Surrogate-model predictions

Mo5Si3 (100) (I4/mcm) on LaPb3 (100) (Pm-3m) by ML-r²SCAN+rVV10 => interfacial work of separation 2.51 J/m²